Formula, Symmetry, Method, Distance to the next conduction band of its spin [eV]
Fe1 N4 O4 Pd1 S4, "P4/nmm, no. 129", ML-r²SCAN, 0.01
O5 Rb1 Ti1 U1, "C2/c, no. 15", ML-r2SCAN+U, 0.04
Cu1 H20 N10 O6, "P-1, no. 2", ML-r2SCAN+rVV10, 1.40
Ca2 Cr1 O4, "Pna21, no. 33", ML-r2SCAN+U, 0.00
Rb3LiCu2Cl9, P21, ML-r2SCAN+U+rVV10, 0.03
Ca2 O8 V3, "C2/m, no. 12", ML-r2SCAN+U, 0.05
Cr1 Fe2 O9 P3, "P2, no. 3", ML-r2SCAN+rVV10, 0.04
Ba1 Cr3 Mo4 O13, "P2/c, no. 13", ML-r2SCAN+U, 0.01
Cl5 Cs2 Fe1, "C2/m, no. 12", ML-r2SCAN+U, 0.01
Rb3PuCl6, P21/c, ML-r2SCAN+U+rVV10, 0.01
C22H34MnLi6O12, "P-1, no. 2", ML-r2SCAN+rVV10, 0.14
Li2KPuCl6, P21/c, ML-r2SCAN+rVV10, 0.01
C11H8Pt2CuN2O, "P-1, no. 2", ML-r2SCAN+rVV10, 0.18
ZnPuF6, R-3, ML-r2SCAN+U, 0.06
Y2V3O9, P21, ML-r2SCAN+U, 0.01
Cr1 F6 Mg2, "P42/mnm, no. 136", ML-r2SCAN+U, 0.03